Machine-learning estimates for real and hypothetical materials.

| Formula | Functional | Remark | Result |
|---|---|---|---|
| NbSe$_2$ (0001) [P6$_3$/mmc]/TiSi$_2$ (111) [Fddd] interface | ML-r²SCAN+rVV10 | this method failed a lab check | work of separation 0.8 J/m^2 |
| Au(001) on ThO2(110) (fluorite structure) | ML-r²SCAN+rVV10 with HSE06 band edges | - | E$_c$ − E$_F$ at the interface 4.0 eV |